Crystal	Symmetry	Theory	Plasma frequency [eV]
Pd₅Tl₂Y	I4/mmm	ML-r²SCAN	3.7
AlRu₂Y₂	Immm	ML-r²SCAN	3.8
LaRu3B2	P6/mmm	ML-r²SCAN	4.5
Al₉MgPtZn₁₀	P4/mmm	ML-r²SCAN	7.3
Al₄Ba₇Sn₉	Fmm2	ML-r²SCAN	1.6
Ni3Ir2B2	C2/m	ML-r²SCAN	4.0
Al₇GaZn₄	P3m1	ML-r²SCAN	9.5
GeSe₃Te	P6₃mc	ML-r2SCAN+rVV10	0.7
Au₃Co₂Y	P-1	ML-r²SCAN	3.2
YNb2Fe9	R-3m	ML-r²SCAN	2.7
NbFe2Pt3	P4/mmm	ML-r²SCAN	5.0
Rh₂Sb₃Y₃	P6₃/mmc	ML-r²SCAN	2.4